Surrogate-model predictions

wurtzite AlN, Zr at a site normally held by Al with Cl substituting for N as its nearest neighbour by estimated HSE06 => binding energy (positive if they attract) (Cl_N(+2) + Zr_Al(0) → Cl_N–Zr_Al(+2)) 0.5 eV
rutile (TiO2), Sb substituting for Ti and an empty Ti lattice site side by side by estimated HSE06 => energy released by the reaction Sb_Ti(+1) + v_Ti(-4) → Sb_Ti–v_Ti(-3) 0.3 eV
zinc-blende ZnSe, 1NN complex of a single C atom replacing Se with substitutional Y on the Zn site by ML-HSE06 => binding energy (positive if they attract) (C_Se(-2) + Y_Zn(+1) → C_Se–Y_Zn(-1)) 1.2 eV
hexagonal La2O3 (P-3m1), nearest-neighbor pair of interstitial H and Ta replacing a La atom by estimated HSE06 => binding energy with the Fermi level at mid-gap 0.33 eV
HfSiO4 (I41/amd), Si_Hf substitutional defect adjacent to the In-on-Si substitution by ML-predicted HSE06 => association energy for In_Si(0) + Si_Hf(+2) → In_Si–Si_Hf(+2) 1.25 eV
wurtzite ZnO, Sb on the Zn site next to a Zn_i interstitial by estimated HSE06 => stabilization energy of the pair in Sb_Zn(+1) + Zn_i(+2) → Sb_Zn–Zn_i(+3) -0.94 eV
β-Ga2O3, 1NN complex of one Cr atom in an interstitial position with a single S atom replacing O by estimated HSE06 => reaction energy gain for S_O(0) + Cr_i(0) → S_O–Cr_i(0) 0.14 eV
bixbyite Y2O3, Nb on Y's site next to interstitial Cu by ML-estimated HSE06 => energy released by the reaction Nb_Y(+2) + Cu_i(+1) → Nb_Y–Cu_i(+3) -0.03 eV
wurtzite GaN (P63mc), Ag at a Ga site next to substitutional Hf on the Ga sublattice by ML-predicted HSE06 => binding energy (positive if they attract) (Ag_Ga(0) + Hf_Ga(+1) → Ag_Ga–Hf_Ga(+1)) 0.2 eV
sapphire (Al2O3), P in place of one Al atom next to a Sn atom occupying an Al site by ML-HSE06 => energy gain upon P_Al(0) + Sn_Al(-1) → P_Al–Sn_Al(-1) 1.33 eV
zinc-blende SiGe (F-43m), F substituting for Si next to H on the Si site, an ordered alloy by surrogate HSE06 => Fermi-level-dependent binding energy at the conduction band's bottom 0.56 eV
zinc-blende GaSb (F-43m), first-neighbour pair formed by substitutional Zn on the Ga site and a single As atom replacing Ga by ML-estimated HSE06 => binding energy of the neutral pair 0.68 eV